Compound & Space group & Case & Theory & Remark & Result \\
\hline
Rb2PoI6 & I4/m & - & ML-r2SCAN+rVV10 & - & formation enthalpy -0.94 eV per atom \\
Ca3MgCdO5 & Cm & - & ML-DFT-r2SCAN & - & shear modulus G 76 GPa \\
NbAg6Te6Pb2Se2 & R-3 & - & ML-r2SCAN+rVV10 & - & plasma frequency 1.45 eV \\
W & P6₃/mmc & dilute Ga solute & ML-DFT-r2SCAN & - & solution energy relative to the elemental solute 0.77 eV \\
RuAl(110) coating on Sb₂O₃(100) & - & - & ML-r2SCAN+rVV10 with HSE06 band edges & - & n-type SBH 1.22 eV \\
CoSi₆₄ & P4̄3m & - & ML-DFT-r2SCAN & - & predicted band gap 0.00 eV \\
non-crystalline Hf-La-Ti-O (cation ratio Hf:La:Ti = 58:36:6) & - & - & ML-DFT-r2SCAN & a learned potential made the glass & static dielectric constant ε0 21.6 \\
Re deposited on InGaP₂(001) & - & - & ML-DFT-r2SCAN & - & interface energy 1.02 J m-2 \\
Bi₁₂KNb₃O₂₈ & P2 & (100) surface & ML-DFT-r2SCAN & - & surface energy σ 0.53 J m-2 \\
largely disordered Hf₃Ti/a-HfSiO₄ interface & - & - & ML-DFT-r2SCAN & a learned potential made the glass; this method failed a lab check & EWF 3.86 eV \\
non-crystalline gallium-germanium-selenium (22 at.% Ga, 37 at.% Ge and 41 at.% Se) & - & - & ML-r2SCAN+rVV10 & a learned potential made the glass & Young's modulus 50.1 GPa \\
W₂MoCr & P4/mmm & neutral point defect V_Cr, Cr-rich & ML-DFT-r2SCAN & - & defect formation energy 2.79 eV \\
non-crystalline Hf-W-O (cation ratio Hf:W = 69:31) & - & - & ML-r2SCAN with HSE06's shift & a learned potential made the glass; this method failed a lab check & predicted Tauc bandgap Eg 4.15 eV \\
PtIn₂ deposited on 6H-SiC(0001) & - & - & ML-DFT-r2SCAN & - & interface energy 1.74 J m-2 \\
Fm3̄m BaF₂(111) on Fm3̄m Mg₂Sn(110) & - & - & ML-r2SCAN+rVV10 with HSE06 band edges & - & VBO (BaF₂ − Mg₂Sn) -6.80 eV \\
non-crystalline Zn-Sn-In-Ge-O (cation ratio Zn:Sn:In:Ge = 32:29:26:13) & - & - & ML-r2SCAN+rVV10 & a learned potential made the glass & Young's modulus 106 GPa \\
Mn2GeSe4 & I-4 & - & ML-r2SCAN+rVV10 & without LO-TO splitting & highest Γ-point phonon frequency 272 cm-1 \\
AgMg(110) coating on ScPO₄(100) & - & - & ML-r2SCAN+rVV10 with HSE06 band edges & - & n-type SBH 1.44 eV \\
Sr2GaAu2 & C2/m & - & ML-DFT-r2SCAN & - & formation enthalpy -0.71 eV per atom \\
V3GaC & Cmcm & - & ML-DFT-r2SCAN & - & resistivity ρ at 300 K 73 μΩ cm \\
Au₃Ti/a-SiO₂ interface & - & - & ML-DFT-r2SCAN & a learned potential made the glass; this method failed a lab check & EWF 4.33 eV \\
Ba₂TiPd₂PtTl₂In₂ & Pm & (112̄) surface & ML-DFT-r2SCAN & - & E_ads(F) from r2SCAN -2.24 eV \\
La₁₀Al₉Zn₂Ni₂ & P1 & - & ML-DFT-r2SCAN & - & formation enthalpy -0.42 eV per atom \\
P63/mmc Ti2AlC(0001) on C2/m Zn2V2O7(111) & - & - & ML-r2SCAN+rVV10 with HSE06 band edges & this method failed a lab check & n-type SBH 0.29 eV \\
HgₓCd₁₋ₓS (x = 0.5625)/In₀.₃₁₂₅Al₀.₀₆₂₅Ga₀.₆₂₅As₀.₈₁₂₅P₀.₁₈₇₅ heterojunction, strained to Ge (110) & - & - & ML-HSE06+SOC & this method failed a lab check & CBO (In₀.₃₁₂₅Al₀.₀₆₂₅Ga₀.₆₂₅As₀.₈₁₂₅P₀.₁₈₇₅ − Hg₀.₅₆₂₅Cd₀.₄₃₇₅S) 0.92 eV \\
Lu₃Ga₃Sn₅O₄F₂₀ & P1̄ & - & ML-DFT-r2SCAN & - & bulk modulus B0 42.6 GPa \\
Rb₂NiTe₂ & C2 & - & ML-r2SCAN+rVV10 & - & shear modulus G 10.1 GPa \\
LuRhHfO₅ & Pbam & - & ML-DFT-r2SCAN & - & bulk modulus B0 186 GPa \\
Ba₂SbO₂(PO₄) & Cmc2₁ & - & ML-DFT-r2SCAN & - & formation enthalpy -2.67 eV per atom \\
I4/mmm In(101)/Pa3̄ CuO₂(100) junction & - & - & ML-r2SCAN+rVV10 & this method failed a lab check & ideal work of separation (W_sep) 2.24 J m-2 \\
Sr2GdCu2NbO8 & I4/mcm & - & ML-DFT-r2SCAN & - & shear modulus G 79 GPa \\
I4₁/amd HfSiO₄(110) on P4₂/mnm NiF₂(100) & - & - & ML-r2SCAN+rVV10 with HSE06 band edges & - & VBO (HfSiO₄ − NiF₂) 0.02 eV \\